Machine-learning estimates, not calculations

compound, space group, case, functional, remark, result
cubic scandium oxide, #206, Be-on-Sc substitution complexed with an Ag-on-Sc substitution, estimated DFT-HSE06, -, "E_bind (Ag(Sc)²⁻ + Be(Sc)⁻ -> (Ag(Sc)–Be(Sc))³⁻, energy released on pairing) -0.1 eV"
θ-Al2O3, C2/m, C on O's site next to interstitial Cl, surrogate DFT-HSE06, shallow levels aren't counted, E(3+/2+) - E_VBM 1.88 eV
zinc-blende AlAs, F-43m, F on As's site next to interstitial Be, ML-DFT-HSE06, shallow levels aren't counted, E(0/2−) - E_VBM 2.06 eV
monoclinic gallium oxide, -, Mo-on-Ga substitution complexed with a C-on-O substitution, surrogate DFT-HSE06, -, "E_bind (C(O)²⁺ + Mo(Ga)⁺ -> (C(O)–Mo(Ga))³⁺, energy released on pairing) -0.03 eV"
cubic boron nitride, -, interstitial F complexed with an Y-on-B substitution, ML-predicted DFT-HSE06, -, "E_bind (Y(B)⁰ + Fᵢ⁰ -> (Y(B)–Fᵢ)⁰, energy released on pairing) 1.46 eV"
alpha-quartz silica, -, Lu-on-Si substitution complexed with a B-on-Si substitution, surrogate DFT-HSE06, shallow levels aren't counted, E(−/2−) - E_VBM 3.86 eV
zinc-blende gallium arsenide, -, interstitial O complexed with an Al-on-Ga substitution, estimated DFT-HSE06, -, "E_bind (Al(Ga)⁰ + Oᵢ⁰ -> (Al(Ga)–Oᵢ)⁰, energy released on pairing) 0.31 eV"
wurtzite gallium nitride, #186, interstitial Cr complexed with an Ag-on-Ga substitution, ML-DFT-HSE06, -, "E_bind (neutral defects, energy released on pairing) 4.85 eV"
wurtzite AlN, P63mc, As on N's site next to C on N's site, ML-estimated DFT-HSE06, shallow levels aren't counted, E(4+/3+) - E_VBM 0.09 eV
diamond-cubic germanium, -, substitutional Sb complexed with substitutional O, estimated DFT-HSE06, -, "E_bind (neutral defects, energy released on pairing) 1.25 eV"
2H-molybdenum disulfide, -, interstitial Fe complexed with a P-on-Mo substitution, ML-predicted DFT-HSE06, shallow levels aren't counted, E(+/0) - E_VBM 1 eV
CuAu-I ordered In₀.₅Ga₀.₅As, -, "interstitial H complexed with a Li-on-In substitution, an ordered alloy", ML-estimated DFT-HSE06, -, "E_bind (n-type limit, E_F = E_c, energy released on pairing) 1.14 eV"
β-silicon nitride, -, K-on-Si substitution complexed with a Fe-on-Si substitution, ML-DFT-HSE06, shallow levels aren't counted, E(2−/3−) - E_VBM 2.82 eV
zinc selenide, #216, "diffusion of Se-site C via Se vacancies, zinc-blende, charge state -2", ML-predicted DFT-r2SCAN, -, migration barrier 2.39 eV
IGZO, #10, "interstitial F complexed with a Be-on-In substitution, an ordered alloy", ML-estimated DFT-HSE06, -, "E_bind (neutral defects, energy released on pairing) 1.28 eV"
diamond cubic Si, Fd-3m, "Ag on Si's site next to interstitial vanadium (V, which isn't a vacancy)", ML-DFT-HSE06, shallow levels aren't counted, E_CBM - E(2+/+) 1.01 eV